Estimated by a model fitted to DFT

cubic CsBr(110) covered by cubic RbCaF3(110) | surrogate r2SCAN+rVV10 | work of separation 0.61 J/m²